Estimated by a model fitted to DFT

With ML-estimated HSE06 hybrid DFT, we obtain for the S_{O}–Zn_{Zr} pair in m-ZrO2 an E_b (S_{O}•• + Zn_{Zr}′′ → (S_{O}–Zn_{Zr})×, positive = bound) of 2.23 eV.

Calculations on the Ag_{Si}–C_{i} pair in Si-I with ML-predicted HSE06 hybrid DFT yield an E_b (Ag_{Si}× + C_{i}• → (Ag_{Si}–C_{i})•, positive = bound) of 1.38 eV.